Learned estimates of DFT results (not calculations)

ML-r2SCAN+rVV10 with HSE06 band edges run on cubic NaBr (100) grown on rhombohedral Bi2Te3 (0001) finished: E_v(NaBr) - E_v(Bi2Te3) = -1.6 eV
ML-r2SCAN+rVV10 with HSE06 band edges run on trigonal CaMg2N2 (0001) grown on rhombohedral GaF3 (10-14) finished: E_v(CaMg2N2) - E_v(GaF3) = 5.6 eV